Approximate values from a learned model for possibly hypothetical materials (not calculations)

Ge4Te3 (R-3m, rhombohedral), Ge vacancy diffusion, path: the easiest
functional: ML-r²SCAN+rVV10 on a learned potential's paths
migration barrier: 1.09 eV

HfZr3C4 (Cm)
functional: ML-r²SCAN
mean linear thermal expansion at 300 K: 5.7 ppm/K

SSeSn2 (R3m, rhombohedral)
functional: ML-r²SCAN+rVV10
predicted band gap: 0.23 eV

MgCdTe2 (I-42d), V on Mg's site, in the growth that favours it most
functional: ML-r²SCAN+rVV10 with HSE06 band edges
remark: further charges may be stable
formation energy with Fermi level in mid gap: 1.08 eV

Sr0.5Pb0.5SnO3/Ba0.5Ca0.5HfO3 on SrHfO3(001)
functional: an ML model of a dielectric-dependent hybrid with spin–orbit coupling
remark: this method failed a lab check
hole barrier from the first layer into the second: 0.88 eV

Rh(100) contact to WSSe monolayer (Se side down)
functional: ML-r²SCAN+rVV10 with HSE06 band edges
remark: this method failed a lab check
electron barrier: 1.11 eV

Cmcm NiB(010) on C2/c SrAl4O7(110)
functional: ML-r²SCAN+rVV10 with HSE06 band edges
remark: this method failed a lab check
electron barrier: 2.49 eV

In0.0625Al0.9375Sb–In0.125Al0.5Ga0.375Sb heterointerface, (110) orientation, at the in-plane lattice constant of InAs
functional: ML-HSE06 with spin–orbit coupling
remark: this method failed a lab check
hole barrier from the first layer into the second: -0.22 eV

Pt(111)–NaCl(001) interface
functional: ML-r²SCAN+rVV10 with HSE06 band edges
electron barrier: 3.78 eV

amorphous indium aluminum zirconium yttrium oxide (In0.35Al0.29Zr0.28Y0.08O1.64)
functional: ML-r²SCAN with HSE06's shift
remark: a learned potential made the glass; this method failed a lab check
predicted Tauc gap: 4.09 eV

intermetallic MgTi4Co5 (R-3m, rhombohedral)
functional: ML-r²SCAN+rVV10
shear modulus: 91 GPa

barium scandium phosphide Ba3ScP3 (P21/c, monoclinic)
functional: ML-r²SCAN+rVV10
shear modulus: 16.6 GPa

MgTe–In0.3125Al0.6875Sb heterointerface, (110) orientation, at the in-plane lattice constant of MgSe0.1875Te0.8125
functional: ML-HSE06 with spin–orbit coupling
remark: this method failed a lab check
electron barrier from the first layer into the second: -0.52 eV

TlNiPu2S4 (Cmcm)
functional: ML-r²SCAN
formation energy: -1.49 eV per atom

hexagonal CdSe(10-10) deposited on pyrochlore Ca2Nb2O7(110)
functional: ML-r²SCAN+rVV10 with HSE06 band edges
valence offset (film less substrate): 0.75 eV

Co2Cu2Te3Se (P-3m1)
functional: ML-r²SCAN
bulk modulus: 75 GPa